# Predictions of a model fitted to DFT (not first-principles results)

When Ba₃ZnON₂ (No. 123) is calculated with ML-r2SCAN, the static dielectric constant κ is 49.6. When CdZn₄Se₄S (No. 82) is calculated with ML-r2SCAN and r2SCAN+rVV10, the static dielectric constant κ is 9.4. We ran ML-r2SCAN and r2SCAN+rVV10 on Y2SeS2 (Immm) and found that its static dielectric constant κ is 12.9. We ran ML-r2SCAN+U+rVV10 and HSE06 on YCl2·H2O (Pna21) and found that its static dielectric constant κ is 8.0.